README: all listed values are machine-learned estimates of what the stated method would give and should not be cited as calculations or measurements. Some random noise has been added.

In this work, the segregation energy (negative when the best interface site is more stable than a site inside the semiconductor) for the Zr2Si/Si(111) interface with Be on the Si sublattice (remark: an idealized interface) at the ML-r2SCAN level is -1.3 eV.
Our ML-HSE06 estimate of the complex binding energy (sum of the two neutral formation energies minus that of the neutral pair) for one H atom in place of a host O atom in the first coordination shell of interstitial Li in Al2O3 (C2/m) is about 2.5 eV.
Using ML-HSE06, we find that the binding energy (cost of moving the two defects far apart, all species neutral) for interstitial Cu and Sc at an interstitial site side by side in anatase TiO2 is about 0.0 eV.
Result for the 1NN complex of vanadium on the In sublattice with the Ni_i defect in In2O3 (Ia-3), ML-HSE06 level, pairing energy (isolated neutral defects minus neutral pair, positive if bound): about 0.8 eV.
